compound; symmetry; case; method; remark; result
hexagonal Hf3Zr4Sc8Al3N9; P-6m2; -; ML-r2SCAN meta-GGA; probably metallic, and in good metals electrons carry most of the heat; amorphous limit of the lattice thermal conductivity 1.44 W m⁻¹ K⁻¹
Fd-3m YRh2(111) on Fm-3m TiC(100); -; -; ML-r2SCAN+rVV10; -; ΔΦ (YRh2 relative to TiC) -1.11 eV
Hf4Be2Ni6Pt; Cm; -; ML-revTPSS; -; magnetic moment per atom 0.000 Bohr magnetons per atom
orthorhombic Ho-Zn-Cr-Pt compound Ho5ZnCr2Pt13; Ama2; -; ML-r2SCAN meta-GGA; -; reflectivity for light of wavelength 450 nm 54.3 %
monoclinic strontium calcium zinc oxide (SrCaZn4O6); C2; -; ML-DD-r2SCANH with spin-orbit coupling; -; offset of the lowest direct gap above the band gap computed with DD-r²SCANH 0.002 eV
Zn(0001) on ZnAl2O4(001) (spinel structure); -; -; ML-r2SCAN+rVV10; -; film–substrate separation 2.69 Å
Ba4Mg3Al; P4/mmm; -; ML-r2SCAN meta-GGA; -; imaginary part of the interband dielectric function at 2 eV 13.4
monoclinic yttrium gold iridium telluride (Y2AuIr4Te4); C2/m; -; ML-r2SCAN meta-GGA; -; second-order elastic constant C13 82 GPa
orthorhombic Ca-Ga-Zn compound CaGa4Zn; Cmmm; -; ML-r2SCAN meta-GGA; -; reflectivity for light of wavelength 550 nm 71.9 %
rhombohedral Bi4SeS2; R-3m; -; ML-r2SCAN+rVV10; -; largest principal plasma frequency 1.47 eV
ZnSeTe (Te content 18.75%)/SiGe (Ge content 50%), coherently strained to (001)-oriented GaAs; -; -; ML-HSE06 + SOC; -; estimated Eg(Si0.5Ge0.5) 0.91 eV
monoclinic zirconium aluminum bismuth phosphide (ZrAl15Bi8P8); C2; -; ML-r2SCAN+rVV10; -; atomisation energy per atom 3.75 eV atom⁻¹
tetragonal Ti-Co-Ag compound Ti4CoAg3; P4/mmm; -; ML-r2SCAN meta-GGA; -; hydrostatic bulk modulus 121 GPa
monoclinic rubidium bismuth fluoride (Rb2BiF7); P21/c; -; ML-HSE06 hybrid DFT; -; estimated E_gap with SO coupling 4.51 eV
orthorhombic PrO(NO3); Pcca; -; ML-r2SCAN meta-GGA; -; highest Γ-point LO phonon wavenumber 1660 cm-1
triclinic ScCd9FeTe3Se9; P-1; -; ML-r2SCAN+rVV10; -; estimated direct gap Eg,dir with spin-orbit coupling included 0.69 eV
tetragonal Cs4SCl2; I41/amd; -; ML-r2SCAN+rVV10; -; atomic volume 43.7 Å^3/atom
La3Pd4Zn2; C2/m; -; ML-r2SCAN meta-GGA; -; imaginary part of the interband dielectric function at 0.75 eV 50.1
ZnNi12Sb3; P4/mmm; -; ML-r2SCAN meta-GGA; -; atomic volume 12.1 Å^3/atom
rhombohedral Hf-Sc-Ni-Rh compound Hf3Sc12Ni7Rh5; R-3m; -; ML-r2SCAN meta-GGA; -; bulk resistivity × electron mean free path 21.0 ×10⁻¹⁶ Ω m²
rhombohedral yttrium manganese iron germanide (Y3Mn8Fe4Ge6); R3m; -; ML-r2SCAN meta-GGA; -; SOC-corrected cohesive energy 4.05 eV atom⁻¹
monoclinic cesium silver fluoride (Cs2Ag3F5); C2/m; -; ML-r2SCAN shifted to the HSE06 gap; -; estimated absorption onset relative to the band gap 0.616 eV
tetragonal Fe-Ga-Al compound FeGa2Al; P-421m; -; ML-r2SCAN shifted to the HSE06 gap; -; theoretical maximum power conversion efficiency of a 0.5 μm thick solar cell from direct absorption 18.0 %
YGe2; Cmmm; -; ML-r2SCAN meta-GGA; -; second-order elastic constant C33 129 GPa
triclinic C15H10BrClO3S; P-1; -; ML-r2SCAN+rVV10; -; atomisation energy per atom 5.09 eV atom⁻¹
monoclinic rubidium lithium cerium selenide (RbLiCeSe3); P21/m; -; ML-HSE06 hybrid DFT; -; estimated direct gap Eg^dir 1.91 eV
tetragonal magnesium zinc beryllium telluride (MgZn2BeTe4); I-4; -; ML-r2SCAN meta-GGA; -; electron polaron stabilization energy 13 meV
trigonal strontium beryllium antimonide (SrBe2Sb2); P-3m1; (01-13)-oriented surface; ML-r2SCAN+rVV10; -; estimated band gap energy at the crystal face 0.53 eV
monoclinic copper bismuth molybdenum oxide (Cu2Bi4MoO11); Cm; (110)-oriented surface; ML-r2SCAN meta-GGA; -; E − E_VBM of occupied surface states 0.188 eV
rhombohedral Pb25Mg7Se8S24; R3m; -; ML-r2SCAN+rVV10 shifted to the HSE06 gap; -; direct contribution to the absorption coefficient at 589 nm 4.3 per μm
tetragonal Y-Hf-Ga compound YHf2Ga2; P4/mbm; -; ML-r2SCAN meta-GGA; -; lowest-energy plasmon 15.3 eV
tetragonal Sr-Hf-Ag compound SrHf3Ag4; P4/mmm; -; ML-r2SCAN meta-GGA; -; position of the reflectivity dip 522 nm